Estimates for ideal, clean interfaces

compound  functional  work of interfacial separation [J/m2]
Fm-3m Rh(111) covered by Pbcn Mo2C(010)  surrogate r2SCAN+rVV10  5.12